| crystal | theory | remark | ideal work of separation with unrelaxed surfaces [J m⁻²] |
|---|---|---|---|
| crystalline CuNi/a-Al2O3 gate stack | ML-r2SCAN | a learned potential made the glass | 1.09 |
| AlSi3 on amorphous ZrO2 | ML-r2SCAN | a learned potential made the glass | 2.39 |
| crystalline Ti3TaN4 on amorphous HfO2 | ML-r2SCAN | a learned potential made the glass | 1.91 |
| SbTa on amorphous Al2O3 with 2 O/nm² between them | ML-r2SCAN | a learned potential made the glass | 1.04 |
| crystalline Pt3TiC4/a-Al2O3 gate stack | ML-r2SCAN | a learned potential made the glass | 1.52 |
| Ti3Tc/a-ZrO2 gate stack, interfacial oxygen 2 nm⁻² | ML-r2SCAN | a learned potential made the glass | 4.25 |
| BaGa/a-Al2O3 gate stack | ML-r2SCAN | a learned potential made the glass | 1.90 |
| N on amorphous SiO2 | ML-r2SCAN | a learned potential made the glass | 1.16 |
| crystalline NbAlN2/a-ZrO2 gate stack | ML-r2SCAN | a learned potential made the glass | 3.12 |
| Mg3Ni/a-SiO2 gate stack | ML-r2SCAN | a learned potential made the glass | 1.07 |
| Co3Mn/a-ZrO2 gate stack | ML-r2SCAN | a learned potential made the glass | 2.12 |
| Ti3Pd/a-HfO2 gate stack, interfacial oxygen 4.5 nm⁻² | ML-r2SCAN | a learned potential made the glass | 3.86 |
| crystalline Hf3AlN4 on amorphous HfSiO4 with 7 O/nm² between them | ML-r2SCAN | a learned potential made the glass | 3.90 |
| PdLu/a-ZrO2 gate stack, interfacial oxygen 4.5 nm⁻² | ML-r2SCAN | a learned potential made the glass | 4.29 |
| largely disordered Re3Al/a-ZrO2 gate stack | ML-r2SCAN | a learned potential made the glass | 3.11 |
| Cu3Ag/a-Al2O3 gate stack, interfacial oxygen 4.5 nm⁻² | ML-r2SCAN | a learned potential made the glass | 2.41 |
| TaW/a-Al2O3 gate stack, interfacial oxygen 7 nm⁻² | ML-r2SCAN | a learned potential made the glass | 1.99 |
| Cu3Au/a-SiO2 gate stack | ML-r2SCAN | a learned potential made the glass | 0.32 |
| Ag3Ru/a-HfO2 gate stack | ML-r2SCAN | a learned potential made the glass | 0.60 |
| largely disordered RuY/a-ZrO2 gate stack | ML-r2SCAN | a learned potential made the glass | 4.61 |
| Cd3Ti on amorphous Al2O3 with 4.5 O/nm² between them | ML-r2SCAN | a learned potential made the glass | 2.53 |
| crystalline AgHf/a-Al2O3 gate stack | ML-r2SCAN | a learned potential made the glass | 2.62 |
| largely disordered Mg3Mo/a-HfO2 gate stack, interfacial oxygen 4.5 nm⁻² | ML-r2SCAN | a learned potential made the glass | 3.23 |
| Pt3Pb/a-ZrO2 gate stack | ML-r2SCAN | a learned potential made the glass | 0.74 |